ML-r²SCAN predicts that Ba2NiPt3S4 [P-4m2] has a visible light transmittance of a 10 nm film of 49.5 %. ML-r2SCAN+U gives Bi2IrO5 [C2/c] an energy of the lowest non-ferromagnetic order relative to the ferromagnetic state of -11 meV per magnetic atom.